Estimates, from a fitted model

ML-estimated ΔH_f [eV/atom]
Gd3In2N5 is -1.10
HoO2 is -3.39
Sc3BS3 is -1.83
NiOF3 (Pnma) is -1.35
Sc5Cr3 is -0.04
Cs3InBr6 is -1.73
IrZn3 is -0.26
Ba2Ce3Te3I7 is -1.86
BaPr2Zr3O10 is -3.77
Zr5B3 is -0.65
Fe2(MoO4)3(H2O)9 (R-3) is -1.32
CdIr is 0.07
GeHgS3 is -0.39
CaNi5 is -0.14
AlHSe is -0.62
Sr3N2 is -0.70